Output of a DFT surrogate for possibly hypothetical materials (not simulated directly):

With ML-r2SCAN shifted to the HSE06 gap, we obtain for La2VP2N6 in R-3m a refractive index at 589 nm (along c) of 2.68.
With ML-r2SCAN+rVV10 shifted to the HSE06 gap, we obtain for Mn4Pb2Br9Cl3 in Fdd2 a refractive index at 589 nm (along c) of 2.10.
Calculations on K3YInH2Cl9 in P2_1/c with ML-r2SCAN+rVV10 shifted to the HSE06 gap yield a refractive index at 589 nm (along c) of 1.70.
With ML-r2SCAN+rVV10 shifted to the HSE06 gap, we obtain for PuPaTlIn2PdCl14 in P2/m a refractive index at 589 nm (along c) of 1.94.